Crystal	Symmetry	Case	Functional	Remark	Result
PbTlI$_{3}$	#63	(130) surface	ML-r²SCAN+rVV10	-	surface energy 0.23 J/m²
SrMg3TiN4	I41/a	C on N's site	ML-r²SCAN with HSE06 band edges	further charges may be stable	transition level above valence band (+1/0) 0.73 eV